Neither calculated nor measured, every value below is a machine-learned model's estimate of what the named method would find. Some random noise has been added.

In the ML-HSE06 description of an interstitial Mn atom and Si at a site normally held by Zr side by side in Hf0.5Zr0.5O2 in hafnia's polar orthorhombic form, with Hf and Zr in alternate (001) planes (remark: all defects neutral), the defect-defect binding energy is 2.41 eV.
The ML-r2SCAN+rVV10 relaxed interfacial work of separation for Rh(001) on zircon-type ZrSiO4(101) with an amount of Zr equivalent to 0.25 ML trapped beneath the film (remark: this method failed a lab check: a work of adhesion's change between two substrates) is about 3.0 J/m².
The ML-HSE06 functional places the cluster binding energy (isolated neutral vacancy and dopants minus the neutral cluster) for the dopant-decorated vacancy Al2TeV in silicon at about 5.71 eV.
The table lists the ML-r2SCAN best-site segregation energy for an interstitial Cr atom placed at the Lu-on-SiGe(110) interface (remark: an idealized interface) as -3.0 eV.
Using ML-HSE06, we find that the binding energy (neutral pair relative to its separate neutral parts, positive if bound) for the nearest-neighbour pair of the Ca_Si substitutional defect and Cu at a site normally held by Si in SiGe is about 1.28 eV.
[ML-r2SCAN] The best-site segregation energy for C on a host lattice site at the Si(110) face beneath a layer of W (bcc) (remark: an idealized interface) is about -1.1 eV.
Based on ML-HSE06, the defect-pair binding energy (all species neutral, positive for attraction) for BN (F-43m) containing an extra Ni atom between lattice sites and Na at an interstitial site as nearest neighbours is estimated at about 3.7 eV.
Property: minimum segregation energy (interface minus semiconductor interior, at the most favourable site); system: substitutional S sitting between the Mo3Si film and the Ge(110) surface (remark: an idealized interface); ML-r2SCAN value: -2.8 eV.
